Approximate values from a learned model for materials that may not exist:

With ML-r²SCAN+rVV10, we obtain for a bilayer of Cr3S4 (remark: this method failed a lab check) a work of separation of 0.37 J/m2. With ML-r²SCAN+rVV10, we obtain for a bilayer of Ta2Te3 (remark: this method failed a lab check) a work of separation of 0.35 J/m2. With ML-r²SCAN+rVV10, we obtain for bilayer InTe2 (remark: this method failed a lab check) a work of separation of 0.34 J/m2. Calculations on a bilayer of WSe2 with ML-r²SCAN+rVV10 (remark: this method failed a lab check) yield a work of separation of 0.35 J/m2.